These calculated values have been blurred a little, so none is exact.

In the case of a Zn–vacancy defect pair (Zn$_\text{Al}$–V$_\text{O}$) in sapphire (aluminum oxide), the ε(0/1-) − E$_{v}$ from approximate HSE06 is about 3.4 eV.
With exchange and correlation described by approximate HSE06, the E$_{bind}$ for neutral pair from neutral constituents (energy cost of separating the pair) for a N–Zr defect pair (N$_\text{O}$–Zr$_\text{La}$) in hexagonal lanthana (P$\bar{3}$m1) (remark: a level of Zr_La(0) may be missing) is 3.2 eV.
The approximate HSE06 prediction for the E$_{bind}$ for neutral pair from neutral constituents (energy cost of separating the pair) of a Lu–Zr defect pair (Lu$_\text{Hf}$–Zr$_\text{Hf}$) in monoclinic hafnia (P2$_{1}$/c) is about 0.0 eV.
Modelling a Mg–Y defect pair (Mg$_\text{Hf}$–Y$_\text{Hf}$) in monoclinic HZO (Pc, ordered arrangement of the alloy atoms) (remark: Mg_Hf–Y_Hf can rearrange into a lower defect) with approximate HSE06, one finds that the metastable E$_{c}$ − ε(1-/2-) is about 3.79 eV.
The approximate HSE06 value of the E$_{bind}$ for neutral pair from neutral constituents (energy cost of separating the pair) for a Sr–vacancy defect pair (Sr$_\text{Hf}$–V$_\text{O}$) in monoclinic HZO (Pc, ordered arrangement of the alloy atoms) is 7.0 eV.
Modelling TiNBr on MoS2 (remark: this method failed a lab check: barrier for holes) with approximate r2SCAN+rVV10 with HSE06 band edges, one finds that the VBO (bottom layer − the top layer) is 1.08 eV.
For a system consisting of N substituting for Ge or Si at the Si$_{0.5}$Ge$_{0.5}$/Si(110) heterointerface (1.19×10¹⁴/cm²) (remark: another sort of site lies lower; the alloy is an ordered stand-in), the approximate r²SCAN partitioning energy (bulk Si$_{0.5}$Ge$_{0.5}$ minus bulk Si) is -0.04 eV.
Approximate r2SCAN+rVV10 with HSE06 band edges barrier height Φ$_{Bn}$ for the A15 W(100)/SiO$_{2}$(110) [I$\bar{4}$2d] interface (remark: this method failed a lab check: a barrier's change between two metals on one substrate): 2.84 eV.
Question: For B for Si in the film (site 2, with 2 Ti, 3 Ge and 1 Si as neighbours) at a contact of amorphous Ti0.33(Si,Ge)0.67 on Si0.5Ge0.5, sample 3, what is the E$_{seg}$ relative to the bulk in approximate r2SCAN (VASP, relaxed)? Answer: about -0.26 eV.
For substitutional P on the As site at the Al$_{0.5}$Ga$_{0.5}$As/GaAs(001) interface (1.56×10¹⁴/cm²), the change in band lineup (Al$_{0.5}$Ga$_{0.5}$As minus GaAs) at the approximate r²SCAN level of theory is 0.0 eV.
Density functional theory with approximate r2SCAN+rVV10 with HSE06 band edges puts the barrier height Φ$_{Bn}$ for the orthorhombic HfSi(001)/hexagonal CdS(11$\bar{2}$0) interface (remark: this method failed a lab check: a barrier's change between two metals on one substrate) at 0.53 eV.
The approximate r2SCAN (VASP, relaxed) functional places the E$_{seg}$ relative to the bulk for selenium replacing silicon at site 1 (surrounded by 2 Ge and 2 Si) in atomic layer 5 of sample 2 of an amorphous Ti$_{0.50}$(Si,Ge)0.50 contact on Si$_{0.5}$Ge$_{0.5}$ at -0.3 eV.
System: Pt$_\text{i}$ migration in rhombohedral LAO (neutral); functional: approximate HSE06; 3D migration barrier: about 0.78 eV.
